# Neural-network predictions for materials that may not exist (not simulated directly)

| Formula | Space group | Case | Method | Remark | Result |
|---|---|---|---|---|---|
| BaScAl | P4/nmm | - | ML-r2SCAN | - | speed of sound (transverse waves) 2.23 km/s |
| Al4PbO7 | Pmn21 | (210) surface | ML-r2SCAN | - | energy of occupied surface states above the valence band maximum 0.71 eV |
| AlSc2Tl | P4/mmm | - | ML-r2SCAN | - | N(E_F) 0.593 per eV per atom |
| Mo3TiV8Y15 | P4mm | - | ML-r2SCAN | - | reflectivity for light of wavelength 633 nm 52.9 % |
| ordered In0.5Al0.5PSe3 | C2 | - | ML-r2SCAN+rVV10 and r2SCAN | - | E_b (hole polaron) 24.6 meV |
| GaMn2Pd12Sc | P3m1 | - | ML-r2SCAN | - | interband part of Im ε(ω) at a photon energy of 5 eV 6.50 |
| CaFe4Pb4 | C2/m | - | ML-r2SCAN | - | α_s (opaque sample) 41.7 % |
| AsCu2LiS4 | C2/m | 300 K | ML-r2SCAN | - | heat-capacity-weighted anharmonic linewidth-to-frequency ratio in percent 4.45 |
| InPd2U2 | P4/mbm | - | ML-r2SCAN | - | largest site-resolved magnetic moment 2.35 μ_B |
| C15H12Br2O2S | P21 | - | ML-r2SCAN+rVV10 shifted to the HSE06 gap | - | Δn (long-wavelength limit) 0.229 |
| Cr2Fe10Tb | Immm | - | ML-r2SCAN | 4f moments left out | abs((N_↑ − N_↓)/(N_↑ + N_↓)) at E_F 28.2 % |
| Li2S | Fm-3m | (331) facet | ML-r2SCAN | - | predicted E_g,surf 3.76 eV |